TbH$_3$ (space group #225) was studied in ML-r2SCAN, where its E$_{form}$ equals -0.7 eV atom⁻¹.
PbNd4Te3 (space group Cmmm) was studied in ML-r2SCAN, where its E$_{form}$ equals -1.5 eV atom⁻¹.
CaTi2SnO6 (space group R3) was studied in ML-r2SCAN, where its E$_{form}$ equals -2.9 eV atom⁻¹.
In$_2$Pd$_3$Zr$_3$ (space group #193) was studied in ML-r2SCAN, where its E$_{form}$ equals -0.6 eV atom⁻¹.
ReNbN$_4$H$_4$ (space group #51) was studied in ML-r2SCAN+rVV10, where its E$_{form}$ equals -0.5 eV atom⁻¹.
Si3Sn2Ge3Se8S8 (space group P1) was studied in ML-r2SCAN, where its E$_{form}$ equals -0.5 eV atom⁻¹.
Within ML-r2SCAN, MgMn2In3 (space group P4/mmm) is found to have an E$_{form}$ of -0.1 eV atom⁻¹.
Li2Ca4SbAsO2 (space group C2/c) was studied in ML-r2SCAN+rVV10, where its E$_{form}$ equals -2.0 eV atom⁻¹.
AlMgLiSe$_3$ (space group #20) was studied in ML-HSE06+D3, where its E$_{form}$ equals -1.3 eV atom⁻¹.
Within ML-r2SCAN, AgK$_3$O$_2$ (space group #10) is found to have an E$_{form}$ of -1.1 eV atom⁻¹.
CdRb$_2$P$_2$S$_6$ (space group #14) was studied in ML-r2SCAN+rVV10, where its E$_{form}$ equals -0.9 eV atom⁻¹.
Within ML-r2SCAN, Sn$_2$InCa$_8$ (space group #12) is found to have an E$_{form}$ of -0.5 eV atom⁻¹.
Within ML-r2SCAN, PdIr$_3$Sr$_2$Sb$_4$ (space group #164) is found to have an E$_{form}$ of -0.6 eV atom⁻¹.
LaZn$_3$LiSi$_2$N$_6$ (space group #9) was studied in ML-r2SCANh, where its E$_{form}$ equals -0.9 eV atom⁻¹.
Within ML-r2SCAN+rVV10, NpY$_3$K$_3$Se$_8$ (space group #166) is found to have an E$_{form}$ of -2.0 eV atom⁻¹.
Within ML-r2SCAN, Zn$_2$AgV$_2$ (space group #12) is found to have an E$_{form}$ of 0.0 eV atom⁻¹.
Within ML-HSE06, MgZnNiTeO6 (space group C2/c) is found to have an E$_{form}$ of -1.6 eV atom⁻¹.
Within ML-r2SCAN, Pr$_2$Ge$_2$S$_7$ (space group #2) is found to have an E$_{form}$ of -1.3 eV atom⁻¹.
Within ML-r2SCAN, La2AuGa2 (space group C2/m) is found to have an E$_{form}$ of -0.8 eV atom⁻¹.
GaZr$_2$Si (space group #123) was studied in ML-r2SCAN, where its E$_{form}$ equals -0.7 eV atom⁻¹.
PtRh$_2$Mg$_2$Sc$_5$ (space group #127) was studied in ML-r2SCAN, where its E$_{form}$ equals -0.7 eV atom⁻¹.
AlCaLiTeS$_6$ (space group #4) was studied in ML-r2SCAN+rVV10, where its E$_{form}$ equals -1.0 eV atom⁻¹.
Within ML-r2SCAN, Zn$_2$CuBa (space group #63) is found to have an E$_{form}$ of -0.2 eV atom⁻¹.
Sn$_{16}$Cu$_2$Sr$_2$Ba$_5$ (space group #216) was studied in ML-r2SCAN, where its E$_{form}$ equals -0.5 eV atom⁻¹.
CrGe$_2$ (space group #180) was studied in ML-HSEsol, where its E$_{form}$ equals 0.1 eV atom⁻¹.
Within ML-r2SCAN, LiTi2N3 (space group Immm) is found to have an E$_{form}$ of -1.6 eV atom⁻¹.
Sr$_3$Ca$_3$Si$_3$Sn$_3$Bi$_8$ (space group #107) was studied in ML-r2SCAN, where its E$_{form}$ equals -0.5 eV atom⁻¹.
Within ML-r2SCAN, Al$_3$BiLa$_2$O$_9$ (space group #165) is found to have an E$_{form}$ of -3.2 eV atom⁻¹.
Within ML-r2SCAN, Ca$_6$Sr$_5$Ba (space group #12) is found to have an E$_{form}$ of 0.0 eV atom⁻¹.
Within ML-r2SCAN, Sc8Ga3As4Se6S3 (space group Cm) is found to have an E$_{form}$ of -1.6 eV atom⁻¹.
Within ML-r2SCAN+U+rVV10, CrNi$_2$F$_6$ (space group #12) is found to have an E$_{form}$ of -2.3 eV atom⁻¹.
Cu$_2$MgBa (space group #194) was studied in ML-r2SCAN, where its E$_{form}$ equals 0.0 eV atom⁻¹.